Neural-network predictions for possibly hypothetical materials.

Task: estimate the ML-r²SCAN+rVV10 result for a (0 1 0) slab of Ca12MgMn7Cu7Se27 in P2_1/c, no. 14 (from the bulk band edges).
Answer: IP 5.0 eV

Q: What does ML-r²SCAN+rVV10 give for a (1 0 0) slab of CuGa4AlTe8 in P-42m, no. 111 (from the bulk band edges)?
A: The IP is 5.0 eV.